Estimated by a model fitted to DFT

Q: What does ML-HSE06 hybrid DFT give for the Ba-O pair (Ba$_\text{Hf}$–O$_\text{i}$) in monoclinic HfO$_{2}$ (remark: shallow levels aren't counted)?
A: The trap depth E$_{c}$ − E$_{t}$ (+1/0) is 4.85 eV.

Q: What does ML-HSE06 hybrid DFT give for the Ga-H pair (Ga$_\text{N}$–H$_\text{i}$) in β-Si$_{3}$N$_{4}$ (remark: shallow levels aren't counted)?
A: The trap depth E$_{c}$ − E$_{t}$ (-2/-3) is 0.45 eV.

Task: estimate the surrogate HSE06 hybrid DFT result for the As-Na pair (As$_\text{O}$–Na$_\text{i}$) in baddeleyite (ZrO$_{2}$) (remark: shallow levels aren't counted).
Answer: trap depth E$_{c}$ − E$_{t}$ (+8/+6) 4.47 eV

Task: estimate the estimated HSE06 hybrid DFT result for the As-Li pair (As$_\text{N}$–Li$_\text{i}$) in wurtzite AlN (remark: shallow levels aren't counted).
Answer: trap depth E$_{c}$ − E$_{t}$ (+2/+1) 4.84 eV

Task: estimate the estimated HSE06 hybrid DFT result for the vacancy-Cl pair (v$_\text{La}$–Cl$_\text{i}$) in A-La$_{2}$O$_{3}$ (remark: shallow levels aren't counted).
Answer: trap depth E$_{c}$ − E$_{t}$ (0/-2) 3.64 eV

Q: What does surrogate HSE06 hybrid DFT give for the Cl-P pair (Cl$_\text{C}$–P$_\text{Si}$) in 3C-SiC (remark: shallow levels aren't counted)?
A: The trap depth E$_{c}$ − E$_{t}$ (+2/+1) is 0.19 eV.

Q: What does ML-estimated HSE06 hybrid DFT give for the Cl-C pair (Cl$_\text{O}$–C$_\text{i}$) in alpha-Al$_{2}$O$_{3}$ (R-3c) (remark: shallow levels aren't counted)?
A: The trap depth E$_{c}$ − E$_{t}$ (0/-1) is 3.21 eV.

Task: estimate the estimated HSE06 hybrid DFT result for Ga on Zr's site next to La on Zr's site in HfZrO4 (Pc) (an ordered alloy) (remark: shallow levels aren't counted).
Answer: trap depth E$_{c}$ − E$_{t}$ (+1/0) 4.9 eV

Q: What does ML-predicted HSE06 hybrid DFT give for the As-Br pair (As$_\text{N}$–Br$_\text{N}$) in wurtzite GaN (remark: shallow levels aren't counted)?
A: The trap depth E$_{c}$ − E$_{t}$ (+2/0) is 0.33 eV.

Q: What does surrogate HSE06 hybrid DFT give for B on Ge's site next to interstitial F in alpha-quartz GeO2 (P3121) (remark: shallow levels aren't counted)?
A: The trap depth E$_{c}$ − E$_{t}$ (0/-1) is 2.92 eV.

Q: What does surrogate HSE06 hybrid DFT give for C on Mo's site next to Zn on Mo's site in 2H-MoS2 (P63/mmc) (remark: shallow levels aren't counted)?
A: The trap depth E$_{c}$ − E$_{t}$ (-2/-3) is 0.29 eV.